These calculated values have been blurred a little, so none is exact.

At the approximate DFT (r2SCAN) level, the migration energy along [0 1 0] for gallium interstitial migration in F3Y (Pnma, No. 62, orthorhombic, 1+ charge state) is 0.35 eV.
The approximate hybrid DFT (HSE06) functional places the migration energy along [0 0 1] for manganese interstitial migration in HfO2 (Pca21, No. 29, polar orthorhombic, 3+ charge state, unpaired electrons: 4) (remark: r2SCAN's barrier changed by +0.44 eV from the smaller supercell to the larger, so it may not be converged in the cell's size) at about 2.72 eV.
Approximate DFT (r2SCAN) migration barrier within the (0 0 1) plane for hydrogen interstitial migration in CSi (P63mc, No. 186, 4H, 1+ charge state): about 0.78 eV.
The barrier to long-range migration in three dimensions for diffusion of oxygen-site chlorine via oxygen vacancies in O3Sc2 (Ia-3, No. 206, bixbyite, 3+ charge state), according to approximate hybrid DFT (HSE06), is 2.03 eV.
In the approximate DFT (r2SCAN) description of zirconium interstitial migration in GeSi (F-43m, No. 216, ordered zinc-blende, neutral charge state, unpaired electrons: 2), the barrier to long-range migration in three dimensions is 1.75 eV.
The approximate DFT (r2SCAN) data give the barrier to long-range migration in three dimensions for Br migration by the interstitial mechanism in Ge (Fd-3m, diamond-cubic, charge +1) as about 2.02 eV.
